compound; space group; theory; result
Ca8AgRu2Pt; I422; ML-DFT-r2SCAN; universal elastic anisotropy index 0.72
Ca6PtCu5; #65; ML-DFT-r2SCAN; resistivity–mean free path product (ρλ) 11.6 ×10⁻¹⁶ Ω m²